tetragonal Au4Bi2Cd3 (space group No. 139); ML-r2SCAN; compression modulus 77 GPa